Output of a DFT surrogate for known or invented materials

a-Si0.84La0.16O1.92 was studied in ML-r²SCAN (remark: a learned potential made the glass), where its formation energy equals -3.0 eV/atom.

Within ML-r2SCAN+D3, a-Ge0.49As0.39Sb0.12 (remark: a learned potential made the glass) is found to have a formation energy of 0.0 eV/atom.

amorphous As23Te77 was studied in ML-r2SCAN+D3 (remark: a learned potential made the glass), where its formation energy equals 0.1 eV/atom.

a-Al0.66Mg0.28Si0.06O1.39 was studied in ML-r²SCAN (remark: a learned potential made the glass), where its formation energy equals -3.0 eV/atom.

Within ML-r2SCAN+D3, a-Ga0.13Ge0.29P0.21Te0.08Se0.29 (remark: a learned potential made the glass) is found to have a formation energy of -0.2 eV/atom.

a-SiScTaTiOxNy (Si:Sc:Ta:Ti = 74:16:5:5, O:N = 63:37) was studied in ML-r²SCAN (remark: a learned potential made the glass), where its formation energy equals -2.3 eV/atom.

Within ML-r²SCAN, a-SiScAlOxNy (Si:Sc:Al = 78:19:3, O:N = 83:17) (remark: a learned potential made the glass) is found to have a formation energy of -2.7 eV/atom.

Within ML-r2SCAN+D3, a-Ge0.16As0.08Sb0.23Se0.53 (remark: a learned potential made the glass) is found to have a formation energy of -0.1 eV/atom.

a-Ga0.03Ge0.08As0.12Se0.7S0.07 was studied in ML-r2SCAN+D3 (remark: a learned potential made the glass), where its formation energy equals -0.1 eV/atom.

Within ML-r²SCAN, a-Mg0.51Si0.45Al0.04O1.47 (remark: a learned potential made the glass) is found to have a formation energy of -2.9 eV/atom.

amorphous Si62Sr19Y19 oxynitride with 36% N was studied in ML-r²SCAN (remark: a learned potential made the glass), where its formation energy equals -2.5 eV/atom.

Within ML-r2SCAN+D3, a-Ge0.29Si0.14Sb0.04Te0.33S0.2 (remark: a learned potential made the glass) is found to have a formation energy of -0.1 eV/atom.